Q: What does ML-r²SCAN+U give for Na2ZnCaF6 (P2)?
A: The hole effective mass m<sub>p</sub>* is 7 m0.

Q: What does ML-r²SCAN give for the (10-10) face of Ca<sub>4</sub>Si<sub>7</sub>Ir<sub>19</sub> (P6<sub>3</sub>mc, hexagonal)?
A: The vacuum work function is 4.2 eV.

Task: estimate the ML-r²SCAN+rVV10 result for Na<sub>2</sub>CdI<sub>4</sub> (Pbam, orthorhombic).
Answer: G 9 GPa

Q: What does ML-r²SCAN give for NiAgP (Pnma)?
A: The direction-averaged coefficient of linear thermal expansion (CLTE) at room temperature is 16 ppm/°C.

Task: estimate the ML model of a dielectric-dependent hybrid + SOC result for the interface of β-Al<sub>0.75</sub>In<sub>0.5</sub>Ga<sub>0.75</sub>O<sub>3</sub> with β-(In<sub>0.125</sub>Ga<sub>0.875</sub>)<sub>2</sub>O<sub>3</sub>, (010) orientation, at the in-plane lattice constant of β-Al<sub>0.25</sub>Ga<sub>1.75</sub>O<sub>3</sub> (remark: this method failed a lab check).
Answer: VBM of β-Al<sub>0.75</sub>In<sub>0.5</sub>Ga<sub>0.75</sub>O<sub>3</sub> relative to β-In<sub>0.25</sub>Ga<sub>1.75</sub>O<sub>3</sub> 0.1 eV

Task: estimate the ML-r²SCAN+rVV10 result for PdCoO<sub>2</sub> (01-12)/InTaO<sub>4</sub> (010) (remark: this method failed a lab check).
Answer: work of separation per unit area 1.4 J/m²

Q: What does ML-r²SCAN give for the (112) surface of EuGa2Mg2 (I4/mmm)?
A: The vacuum work function is 3.7 eV.

Q: What does ML-r²SCAN+rVV10 give for Sn (100) on a ZnGa<sub>2</sub>O<sub>4</sub> (001) substrate (remark: this method failed a lab check)?
A: The interface separation energy is 0.7 J/m².

Task: estimate the ML-r²SCAN with HSE06 band edges result for C on O's site in Rb4Pt3TiO8 (C2/m) (in the growth that favours it most) (remark: further charges may be stable).
Answer: defect formation energy E^f for a mid-gap Fermi level 6.4 eV

Task: estimate the ML-r²SCAN result for amorphous Si77Zr18Fe5 oxide (remark: a learned potential made the glass).
Answer: zero-frequency dielectric constant 5.5

Task: estimate the ML-RPBE result for the (010) surface of ZnBiSb (P21/c).
Answer: surface energy γ 0.1 J/m²

Q: What does an ML model of a learned potential give for melt-quenched amorphous Ti<sub>0.47</sub>Si<sub>0.39</sub>La<sub>0.14</sub>O<sub>1.93</sub>?
A: The mass per unit volume is 3.8 g/cm³.

Q: What does ML-r²SCAN give for the (01-15) face of sodium stannate trihydrate (Na<sub>2</sub>Sn(OH)<sub>6</sub>) (R-3, rhombohedral)?
A: The surface energy γ is 0.4 J/m².

Q: What does ML-r²SCAN+rVV10 give for Ba<sub>3</sub>Au<sub>18</sub>F<sub>2</sub> (P-62m, hexagonal)?
A: The G is 21 GPa.

Task: estimate the ML-r²SCAN+D3 result for melt-quenched amorphous S<sub>0.47</sub>Ge<sub>0.33</sub>As<sub>0.12</sub>Si<sub>0.08</sub> (remark: a learned potential made the glass).
Answer: formation energy -0.2 eV per atom

Task: estimate the ML-r²SCAN+rVV10 with HSE06 band edges result for Nb (110) on a ScPO<sub>4</sub> (100) substrate.
Answer: barrier height Φ<sub>Bn</sub> 1.8 eV

Task: estimate the ML-PBEsol result for TlMgBiO<sub>4</sub> (P6<sub>3</sub>, hexagonal).
Answer: predicted band-gap energy 1.7 eV

Q: What does ML-r²SCAN+rVV10 give for amorphous Hf41Zr39Li20 oxide (remark: a learned potential made the glass)?
A: The elastic modulus (E) is 132 GPa.

Task: estimate the ML-r²SCAN+rVV10 result for SbI<sub>3</sub> (10-11)/Ga<sub>2</sub>AsP (100) [zincblende (110)] (remark: this method failed a lab check).
Answer: work of separation per unit area 0.4 J/m²

Task: estimate the ML-r²SCAN+rVV10 result for melt-quenched amorphous Si<sub>0.78</sub>Ga<sub>0.22</sub>O<sub>x</sub> (remark: a learned potential made the glass).
Answer: elastic modulus (E) 64 GPa

Q: What does ML-r²SCAN give for the (130) face of NaEuPO<sub>4</sub> (Cmcm, orthorhombic)?
A: The surface energy γ is 0.6 J/m².

Task: estimate the ML-HSE06 result for Y<sub>3</sub>CrCu<sub>4</sub>Sn<sub>4</sub>S<sub>12</sub> (P1, triclinic).
Answer: ε<sub>∞</sub> 9

Task: estimate the ML-r²SCAN+rVV10 result for monolayer PbI<sub>2</sub> on a TaN (100) electrode.
Answer: work of adhesion W<sub>adh</sub> for rigid separation 1.7 J/m²

Task: estimate the ML-HSE06+D3 result for CsLu3Cu2Te6 (P-3m1).
Answer: ΔE<sub>f</sub> -1.2 eV per atom